# Output of a DFT surrogate for known or invented materials (not first-principles results)

Na2PbIn2O6 (space group C2/m) / ML-DFT-r2SCAN / r2SCAN electronic dielectric constant 3.69